Estimated by a model fitted to DFT

compound; functional; remark; result
cubic TaN (100)/monoclinic ZrS₃ (001) interface; ML-predicted r2SCAN+rVV10; this method failed a lab check: work of separation; interface separation energy 1.4 J/m^2
cubic Ni₃Ge (100)/monoclinic ZnV₂O₆ (101̄) interface; ML-predicted r2SCAN+rVV10; this method failed a lab check: work of separation; interface separation energy 1.9 J/m^2
Rh(001) on Si-ended CoSi(111) (FeSi structure); ML-predicted r2SCAN+rVV10; this method has passed no lab check, and failed one on pairs that react; work of interfacial separation per unit area 4.8 J/m^2
AgMg (110)–NbB (111) interface; ML-predicted r2SCAN+rVV10; this method has passed no lab check, and failed one on pairs that react; work of interfacial separation per unit area 2.6 J/m^2
orthorhombic Cd₂GeAs₄ (001)/hexagonal AlN (112̄0) interface; ML-predicted r2SCAN+rVV10; -; interface separation energy 0.7 J/m^2
hexagonal NbN (101̄0)/B2 PrCd (111) interface; ML-predicted r2SCAN+rVV10; -; interface separation energy 2.2 J/m^2
Co (0001)–rutile-type SiO₂ (110) interface; ML-predicted r2SCAN+rVV10; this method failed a lab check: a work of adhesion's change between two substrates; work of interfacial separation per unit area 1.2 J/m^2
Fm-3m RbCl(110) on Cmc21 Sr2Nb2O7(010); ML-predicted r2SCAN+rVV10; -; interface separation energy 0.5 J/m^2
cubic LaSe (100)/B3 BeTe (110) interface; ML-predicted r2SCAN+rVV10; this method failed a lab check: work of separation; interface separation energy 0.6 J/m^2
body-centered cubic V (110)/cubic Lu₂Ti₂O₇ (110) interface; ML-predicted r2SCAN+rVV10; this method failed a lab check: work of separation; interface separation energy 1.9 J/m^2
tetragonal NbRu (111)/tetragonal Pt₂Si (112) interface; ML-predicted r2SCAN+rVV10; -; interface separation energy 4.1 J/m^2
ilmenite-type CaSnO₃ (101̄4)/cubic AlAs (110) interface; ML-predicted r2SCAN+rVV10; -; interface separation energy 1.8 J/m^2
cubic YIr₂ (110)/trigonal Cs₂PtC₂ (101̄0) interface; ML-predicted r2SCAN+rVV10; this method failed a lab check: work of separation; interface separation energy 0.9 J/m^2
cubic LaZn (100)/cubic RuAl (100) interface; ML-predicted r2SCAN+rVV10; -; interface separation energy 4.5 J/m^2
3C-Ag (110)/B2 NdHg (110) interface; ML-predicted r2SCAN+rVV10; -; interface separation energy 1.9 J/m^2
Sc(0001) on TiB(101) (FeB structure); ML-predicted r2SCAN+rVV10; this method has passed no lab check, and failed one on pairs that react; work of interfacial separation per unit area 3.9 J/m^2
hexagonal MoP (101̄1)/tetragonal WSi₂ (101) interface; ML-predicted r2SCAN+rVV10; -; interface separation energy 3.8 J/m^2
hexagonal Hf₃Al₃C₅ (0001)/cubic BAs (111)B interface; ML-predicted r2SCAN+rVV10; this method failed a lab check: work of separation; interface separation energy 3 J/m^2
cubic Fe₃O₄ (110)/cubic FeRh (110) interface; ML-predicted r2SCAN+rVV10; -; interface separation energy 2.6 J/m^2
monoclinic NbSe₃ (001)/half-Heusler ZrCoBi (110) interface; ML-predicted r2SCAN+rVV10; this method failed a lab check: work of separation; interface separation energy 1.4 J/m^2
Fm-3m TbAs(100) on Cmcm BaPd(010); ML-predicted r2SCAN+rVV10; -; interface separation energy 1 J/m^2
P-3m1 Er2O2Se(01-11) on P-3m1 Tm2O2S(01-11); ML-predicted r2SCAN+rVV10; -; interface separation energy 1.6 J/m^2
tetragonal AgGaS₂ (101)/tetragonal LaOBr (001) interface; ML-predicted r2SCAN+rVV10; -; interface separation energy 0.2 J/m^2
P-3m1 TiTe2(0001) on P63/mmc Mg(0001); ML-predicted r2SCAN+rVV10; -; interface separation energy 0.7 J/m^2